A fitted model's guesses for possibly hypothetical materials

* (100)-oriented orthorhombic NiTi surface (Pmma): ML-RPBE oxygen adsorption energy calculated with the RPBE functional -2.35 eV
* (010)-oriented orthorhombic Sr2SiS4 surface (Ama2): ML-RPBE adsorption energy of CO calculated with the RPBE functional -0.24 eV